Machine-learning estimates for real and hypothetical materials.

Compound & Space group & System & Method & Remark & Result \\
\hline
Ba$_{2}$ScMnO$_{3}$ & P4/nmm & (201) surface plane & ML-r2SCAN+rVV10 & - & surface energy 0.84 J/m² \\
monolayer ZrSe2 on Cu(110) & - & - & ML-r2SCAN+rVV10 with HSE06 band edges & this method failed a lab check & electron barrier 0.24 eV \\
AlO & F-43m & O-on-Al antisite (O$_{Al}$) & ML-DD-RSH-CAM & further charges may be stable & transition level above valence band (+1/0) 1.30 eV \\
La$_{2}$O$_{2}$(O$_{2}$) & C2/m & - & ML-r2SCANh & without LO-TO splitting & top optical phonon 902 cm⁻¹ \\
Zn (0001) on a Mo$_{2}$C (111) substrate & - & - & ML-r2SCAN+rVV10 & this method failed a lab check & work of separation 2.68 J/m² \\
Cu (100)–single-layer SnS$_{2}$ interface & - & - & ML-r2SCAN+rVV10 with HSE06 band edges & this method failed a lab check & electron barrier 0.47 eV \\
junction between GaAs and In$_{0.3125}$Al$_{0.25}$Ga$_{0.4375}$As$_{0.25}$P$_{0.75}$, pseudomorphic on GaAs(110) & - & - & ML-HSE06 + spin-orbit coupling & this method failed a lab check & hole barrier from the first layer into the second 0.45 eV \\
CuGa$_{3}$As$_{2}$Te$_{2}$ & P-4m2 & Cd-on-Ga substitution (Cd$_{Ga}$) & ML-r2SCAN+rVV10 with HSE06 band edges & further charges may be stable & transition level above valence band (0/-1) 0.03 eV \\
amorphous Ge$_{57}$Si$_{19}$Se$_{24}$ & - & - & ML-r2SCAN+D3 & a learned potential made the glass & estimated gap without tail states 1.38 eV \\
Cu$_{3}$NbS$_{4}$ & P-43m & interstitial H atom (H$_{i}$) & ML-r2SCAN with HSE06 band edges & further charges may be stable & transition level above valence band (0/-1) 2.01 eV \\
Cs3Ag2PtCl9 & P-3m1, trigonal & - & ML-r2SCAN+U & - & mean electron mass 0.43 electron masses \\
ZrOS (110) (P2$_{1}$3)/CaO (100) (Fm-3m) heterojunction & - & - & ML-r2SCAN+rVV10 with HSE06 band edges & - & valence offset (film less substrate) 0.40 eV \\
Sr$_{3}$Pd$_{7}$Ir$_{2}$ & R-3m & - & ML-DFT (r2SCAN) & - & plasma frequency 2.69 eV \\
Lu$_{6}$TcCl$_{10}$ & P-1 & - & ML-hybrid DFT (HSE06) & - & estimated band gap 0.62 eV \\
LaScO$_{3}$ & Pnma & vacancy-mediated La self-diffusion, ion charge: 3, path: the easiest & ML-HSE06 on a learned potential's paths & - & migration barrier 3.40 eV \\
NaTiP$_{2}$O$_{7}$ & Cc & - & ML-r2SCAN+U and HSE06 & - & electronic permittivity 2.70 \\
KMoSbO5 & P21/c & - & ML-DFT (r2SCAN) & - & mean electron mass 5.3 electron masses \\
amorphous Ga14Se57Bi29 & - & - & ML-r2SCAN+rVV10 & a learned potential made the glass & formation energy -0.37 eV/atom \\
Ge(SeO$_{3}$)$_{2}$ & P-3 & - & ML-r2SCAN+rVV10 & - & energy of formation -1.12 eV per atom \\
CaO (100) (Fm-3m) with a PdSe (001) (P4$_{2}$/mbc) overlayer & - & - & ML-r2SCAN+rVV10 & this method failed a lab check & work of separation 0.86 J/m² \\
amorphous 29.9Ta$_{2}$O$_{5}$–54.5SrO–15.6SiO$_{2}$ (mol%) & - & - & ML-DFT (r2SCAN) & a learned potential made the glass & formation energy -3.15 eV/atom \\
Sb & P63/mmc & dilute Ni solute & ML-r2SCAN+rVV10 & - & heat of solution from its element 0.99 eV \\
Mg$_{5}$Ti$_{5}$Nb$_{2}$N$_{12}$ & P-3m1 & - & ML-DFT (r2SCAN) & - & plasma frequency 3.33 eV \\
Bi$_{2}$Ti$_{6}$Si$_{2}$O(PO$_{4}$)$_{12}$ & R-3 & - & ML-DFT (r2SCAN) & - & mean lattice thermal conductivity with one isotope of each element at 300 K by the Boltzmann equation in r2SCAN 1.33 W/(m K) \\